Estimated by a model fitted to DFT

We ran ML-HSE06 hybrid DFT on Mg_Hf–Zrᵢ in monoclinic HZO [No. 7] (chemically ordered alloy) and found that its association energy ((Mg_Hf–Zrᵢ)′ formed from Mg_Hf′′ + Zrᵢ•, energy cost of separating the pair) is 0.97 eV.
We ran surrogate HSE06 hybrid DFT on Ba_Hf–Oᵢ in monoclinic hafnium oxide and found that its association energy (neutral defects, energy cost of separating the pair) is 1.6 eV.
When Cu_Ga–Nb_Ga in β-gallium oxide [No. 12] is calculated with surrogate HSE06 hybrid DFT, the association energy (Fermi level at the host's own trapped hole's level, energy cost of separating the pair) is 0.02 eV.
When Hf_Si–Cᵢ in low quartz (silica) is calculated with ML-HSE06 hybrid DFT (remark: shallow levels aren't counted), the (1+/0) defect level below the bottom of the conduction band is 4.43 eV.
When B_Si–Cr_C in 4H-silicon carbide is calculated with surrogate HSE06 hybrid DFT, the association energy (neutral defects, energy cost of separating the pair) is 3.16 eV.
We ran estimated HSE06 hybrid DFT on Fe on Ga's site next to Hf on Ga's site in wurtzite GaN [P63mc] and found that its association energy ((Fe_Ga–Hf_Ga)• formed from Fe_Ga× + Hf_Ga•, energy cost of separating the pair) is 0.09 eV.
When Lu hopping between interstitial positions in wurtzite beryllium oxide [No. 186] (triply positive) is calculated with ML-HSE06 hybrid DFT, the migration barrier is 2.56 eV.
We ran ML-estimated HSE06 hybrid DFT on Ta_Hf–Ta_Hf in tetragonal hafnium silicate [No. 141] and found that its association energy ((Ta_Hf–Ta_Hf)′′ formed from Ta_Hf′ + Ta_Hf′, energy cost of separating the pair) is 0.33 eV.